Predictions of a model fitted to DFT for known or invented materials (not simulated directly).

## glassy GeSiTe (atomic ratio Ge:Si:Te = 8:15:77)
ML-r²SCAN+rVV10 results
remark: a learned potential made the glass
Young modulus: 18 GPa